Output of a DFT surrogate for real and hypothetical materials (not calculations):

In$_3$PdSr$_2$ in Fmmm, no. 69
functional: ML-r2SCAN meta-GGA
reflectivity at 650 nm: 65.0 %

Sr3Sn9Ga2 in Immm
functional: ML-r2SCAN meta-GGA
reflectivity at 650 nm: 68.0 %

Pd$_6$TiMg in P4/mmm, no. 123
functional: ML-r2SCAN meta-GGA
reflectivity at 650 nm: 66.1 %

Hf8AlAsC2S2N2 in P-6m2
functional: ML-r2SCAN meta-GGA
reflectivity at 650 nm: 55.5 %

Tm3Ca2Ga2 in Cmmm
functional: ML-r2SCAN meta-GGA
reflectivity at 650 nm: 56.1 %

Ga$_3$FeCa in Pm$\bar{3}$m, no. 221
functional: ML-r2SCAN meta-GGA
reflectivity at 650 nm: 50.7 %

Sc5YAs6 in C2/m
functional: ML-r2SCAN meta-GGA
reflectivity at 650 nm: 42.5 %

ZnPt$_6$Ca$_2$B in R$\bar{3}$m, no. 166
functional: ML-r2SCAN meta-GGA
reflectivity at 650 nm: 56.6 %

ScTb$_5$As$_6$ in C2/m, no. 12
functional: ML-r2SCAN meta-GGA
reflectivity at 650 nm: 39.0 %

Os$_3$U$_2$Si$_5$ in C2/c, no. 15
functional: ML-r2SCAN meta-GGA
reflectivity at 650 nm: 47.9 %

BiCu$_3$La$_4$ in Pmm2, no. 25
functional: ML-r2SCAN meta-GGA
reflectivity at 650 nm: 52.6 %

PdAu2Zn5 in I4/mmm
functional: ML-r2SCAN meta-GGA
reflectivity at 650 nm: 77.9 %